Output of a DFT surrogate for materials that may not exist (not calculations).

| Crystal | Space group | Functional | Debye-averaged speed of sound [km s⁻¹] |
|---|---|---|---|
| Mg4ZrNb4Cr3Cu4 | Pmmm, #47 | ML-r2SCAN | 3.3 |
| BaYPtGe3 | Pm, #6 | ML-r2SCAN | 2.4 |